Rough figures, taken from calculations and perturbed at random

- monoclinic HfO2, nearest-neighbor Nb_Hf–O_i pair: approximate HSE06 binding energy (positive if they attract) (between neutral defects) 1.03 eV